Machine-learning estimates, not calculations

α-Al2O3, nearest-neighbor pair of a chromium atom at an interstitial site and substitutional gallium on the aluminum sublattice by ML-HSE06 (remark: shallow levels aren't counted) => 0/-1 level relative to the VBM 6.82 eV
diamond, S on C's site next to interstitial K by estimated HSE06 (remark: shallow levels aren't counted) => +2/+1 level, VBM-referenced 2.2 eV